# Neural-network predictions (not simulated directly)

ML-r²SCAN gives TmPdBi(311) surface [F-43m, cubic] a work function of 3.57 eV.
ML-r²SCAN+rVV10 predicts that bilayer Nb3SBr7 (remark: this method failed a lab check) has a work of separation of 0.248 J/m².
ML-r²SCAN gives AlSiAsO6 [P42nm, tetragonal] a shear modulus of 187 GPa.
ML-r²SCAN gives Sc2S3 [Immm, orthorhombic] a shear modulus of 41.2 GPa.
ML-r²SCAN+rVV10 gives Y2Te(210) surface [Pnma, orthorhombic] a surface energy of 0.98 J/m².
ML-r²SCAN+rVV10 and HSE06 gives C15H18ClNO2 [P21/m] an electronic permittivity of 2.79.
ML-r²SCAN+rVV10 with HSE06 band edges predicts that a film of Pb2ZrTiO6(100) [perovskite (110)] on AlGaAs2(100) [zincblende (110)] has a valence offset (film less substrate) of -2.48 eV.
ML-r²SCAN+rVV10 gives Cu(111) bonded to Ta2Si(101) (remark: this method failed a lab check) a work of separation of 3.72 J/m².
ML-r²SCAN+rVV10 gives ML HfSe2 in contact with Sn(100) a unrelaxed work of separation of 0.40 J/m².
ML-GW (G₀W₀@HSE06) predicts that Ta5Si3C2N15 [P-42m, tetragonal] has a predicted band gap of 2.34 eV.
ML-HSE predicts that Ni5SbP2 [Immm, orthorhombic] has a predicted band gap of 0.00 eV.
ML-r²SCAN gives the Sc–Lu antisite pair in LuScO3 [Pnma, orthorhombic] (charge: 0) an energy to exchange two nearby atoms of 0.79 eV.
an ML model of a learned potential predicts that Si0.69Ti0.31O1.769N0.154 glass has a density of 2.66 g/cm³.
ML-HSE gives RaZnF4 [I-43m, cubic] an electronic permittivity of 2.23.
ML-r²SCAN+U predicts that CsPbCoCl5(112) surface [C2/c, monoclinic] (from the bulk band edges) has an ionization potential of 6.84 eV.
ML-r²SCAN with HSE06 band edges gives gold replacing oxygen in Bi2O3 [P21/c, monoclinic] (remark: further charges may be stable) a transition level above valence band (0/-1) of 1.76 eV.